The (001) surface of HoSBr [Pmmn] was studied in ML-r2SCAN+D4 (remark: 4f levels left out), where its IP equals 7.12 eV. Within ML-r²SCAN, Ca2(SO4)2·H2O [P31] (at 300 K) is found to have an isotopically pure lattice thermal conductivity of 1.41 W/(m K). the LiCl(001)–Na(110) interface was studied in ML-r2SCAN+rVV10 with HSE06 band edges, where its barrier height ΦBn equals 2.30 eV. Within ML-r²SCAN, the (110) face of Y2ScGaN [#123] is found to have an E_surf of 1.40 J/m2. Within ML-r²SCAN, Zn3Ge2B6O16 [#2] is found to have an electronic dielectric permittivity εel (r2SCAN meta-GGA) of 3.24. Within ML-r²SCAN, Ca2La2Ni5Ge9 [#65] is found to have an enthalpy of formation of -0.62 eV per atom. Pd3GaAs [#26] was studied in ML-r2SCAN, quasi-harmonic to first order, where its mean linear thermal expansion coefficient at room temperature from r2SCAN equals 13.6 ×10⁻⁶ K⁻¹. The (110) surface of Ba2CrH6 [Fm-3m] was studied in ML-r²SCAN, where its E_vac − EF equals 2.17 eV. BaSm2CaO5 [#127] was studied in ML-r²SCAN (remark: without LO-TO splitting), where its highest-frequency Γ mode without LO–TO splitting equals 638 cm⁻¹. Within ML-r²SCAN, La and Cu on each other's sites in La3CuMo4S15 [P1] (charge: 0) is found to have an energy cost of swapping two nearby atoms of 2.52 eV. Within ML-r²SCAN, the (112) face of Mg4IrPd [#97] is found to have an E_vac − EF of 3.79 eV. Within ML-r2SCAN+rVV10 with HSE06 band edges, a film of Ta2B(001) on SrO(100) (remark: this method failed a lab check) is found to have a barrier height ΦBn of 0.39 eV. The (010) face of Ca2AgTeO6 [#1] (from the bulk band edges) was studied in ML-r²SCAN, where its IP equals 5.65 eV. Sm8Mn3Ag4PtO24 [#14] was studied in ML-r²SCAN (remark: without LO-TO splitting), where its highest-frequency Γ mode without LO–TO splitting equals 658 cm⁻¹. Within ML-r²SCAN, Sn5NbO3 [P21] is found to have a bulk modulus K of 51.8 GPa. Within ML-r²SCAN, ScMnCo2Si2 [#11] is found to have an enthalpy of formation of -0.60 eV per atom.